an ML model of the study of adsorption in HSE06 (starting from r²SCAN's structures) gives the tetragonal PdAuAl2(102) surface (P4/mmm, #123) a DFT-HSE06 adsorption energy of atomic oxygen of -0.86 eV.
ML-DFT-r2SCAN gives tetragonal Ti3Ru2Pd (P4/mmm, #123) a predicted energy gap of 0.00 eV.